{"formula": "β-Al0.75Ga1.25O3/β-Al0.75In0.25GaO3 on β-Al0.5Ga1.5O3(−201)", "xc": "an ML model of a dielectric-dependent hybrid + SOC", "remark": "this method failed a lab check", "barrier height for electrons going from β-Al0.75Ga1.25O3 to β-Al0.75In0.25GaO3 [eV]": -0.1}
{"formula": "Fm-3m ZrN(100) on P63/mmc AgAlO2(10-10)", "xc": "ML-r2SCAN+rVV10 with HSE06 band edges", "remark": "this method failed a lab check", "ΦBn [eV]": 0.6}
{"formula": "triclinic Cs2NaOsO6", "sg": "P1, triclinic", "case": "Cs-site Ba", "xc": "ML-r2SCAN with HSE06 band edges", "remark": "further charges may be stable", "donor level (0/+) above Ev [eV]": 1.8}
{"formula": "orthorhombic Si7IrO16", "sg": "Immm, orthorhombic", "case": "Ir_Si–Si_Ir double antisite, charge: 0", "xc": "ML-r²SCAN", "antisite pair formation energy (nearby sites) [eV]": 0.3}
{"formula": "orthorhombic Pt3Se2", "sg": "Pnnm, orthorhombic", "xc": "ML-r2SCAN+rVV10", "ħω_p [eV]": 3.3}
{"formula": "orthorhombic MgCu2Al5", "sg": "Immm, orthorhombic", "xc": "ML-r²SCAN", "predicted electronic band gap [eV]": 0.0}
{"formula": "trigonal Si2Al4O9", "sg": "P-3c1, trigonal", "xc": "ML-HSE06", "clamped-ion dielectric permittivity ε(∞)": 3.2}
{"formula": "tetragonal Ba6Te5S16", "sg": "I4/mmm, tetragonal", "xc": "ML-r2SCAN+rVV10", "remark": "without LO-TO splitting", "ω_max(Γ) [cm-1]": 400}